Predictions of a model fitted to DFT for possibly hypothetical materials (not calculations)

## Fm-3m Rh(111) on C2/c CaGa4O7(110), fit 2
ML-r2SCAN+rVV10 with HSE06 band edges results
remark: this method failed a lab check
Ec − EF at the interface: 1.37 eV

## triclinic Na₂CaMgAl₂N₄ (space group P1̄)
ML-r²SCAN results
predicted E_gap: 2.82 eV

## Mg3Ti9Nb2N13 (space group Pm-3m)
ML-r²SCAN results
plasma frequency ωp: 5.95 eV

## a-Ge₀.₀₇Sb₀.₄₁Se₀.₅₂
ML-r2SCAN+rVV10 results
remark: a learned potential made the glass
Young's modulus: 19.8 GPa

## orthorhombic MgMn₂Se₃ (space group Cmc2₁), temperature: 300
ML-r2SCAN+rVV10 results
isotope-pure κph at T = 300 K, averaged over directions (BTE, r2SCAN): 8.3 W/(m K)

## orthorhombic ScSbTe (space group Pnma), one antimony and one tellurium atom with their lattice sites swapped, charge: 0
ML-r2SCAN+rVV10 results
energy cost of swapping two nearby atoms: 1.11 eV

## RaMo(MnO3)F2 (space group P-62c)
ML-r²SCAN results
predicted E_gap: 1.64 eV

## monoclinic Tl₂Mn(TeO₄)₂·6H₂O (space group P2₁/c)
ML-r2SCAN+U results
heat of formation: -1.17 eV per atom

## orthorhombic TiCr₂W₂Co (space group Pmmn)
ML-r²SCAN results
heat of formation: 0.05 eV per atom

## cubic NbCo₃ (space group Pm3̄m), V_Co⁰, Co-rich
ML-r²SCAN results
formation energy: 1.77 eV

## monoclinic BaSrTm₄Zn₂O₁₀ (space group P2), at 300 K
ML-r²SCAN results
isotopically pure lattice thermal conductivity: 2.63 W/(m K)

## hexagonal HfNb₃B₈ (space group P6/mmm)
ML-r2SCAN, quasi-harmonic to first order results
mean linear thermal expansion coefficient at 300 K from r2SCAN: 6.1 ×10⁻⁶ K⁻¹